Rough figures, taken from calculations and perturbed at random

Q: What does approximate r²SCAN give for interstitial Pt (Pt_i) diffusion in hexagonal ZnO [#186] (wurtzite, charge state 0)?
A: The migration barrier within the (0 0 1) plane is 1.6 eV.

Q: What does approximate HSE give for C on O's site next to interstitial H in bixbyite In2O3 [Ia-3] (remark: C_O–H_i(+7) may not be converged; the host may rearrange around C_O–H_i(+5); C_O–H_i(+5) may not be converged)?
A: The (7+/5+) CTL above the VBM is 1.13 eV.

Q: What does approximate HSE give for a Mg–vacancy defect pair (Mg_Si–Vac_Si) in 4H-SiC (remark: Mg_Si–v_Si(0) can rearrange into a lower defect; Mg_Si–v_Si can rearrange into a lower defect)?
A: The (+/0) CTL above the VBM is 0.33 eV.

Q: What does approximate r²SCAN give for Fe migration by the interstitial mechanism in ZrO2 [P21/c] (monoclinic, charge 0, unpaired electrons: 2)?
A: The migration barrier within the (1 0 0) plane is 2.42 eV.

Q: What does approximate HSE give for Zr migration by the interstitial mechanism in MgO [Fm-3m] (rock-salt, charge +4) (remark: 1 of the search's elastic bands or relaxations gave no result, which could hide a lower path; r2SCAN's barrier changed by -0.43 eV from the smaller supercell to the larger, so it may not be converged in the cell's size)?
A: The barrier to long-range migration in three dimensions is 4.03 eV.

Q: What does approximate HSE give for a Lu–W defect pair (Lu_Hf–W_Hf) in monoclinic HfO2 [#14]?
A: The complex binding energy (positive if bound) for (Lu_Hf-W_Hf)^- from Lu_Hf^- + W_Hf^0 is 0.2 eV.

Task: estimate the approximate HSE result for La on Hf's site next to N on O's site in HfSiO4 [I41/amd] (remark: the host may rearrange around La_Hf–N_O(+3)).
Answer: complex binding energy (positive if bound) for (La_Hf-N_O)^3+ from La_Hf^- + N_O^4+ 1.45 eV

Task: estimate the approximate HSE result for a C–Zr defect pair (C_Al–Zr_Al) in α-Al2O3 [#167].
Answer: complex binding energy (positive if bound) for Fermi level in the middle of the gap 0.61 eV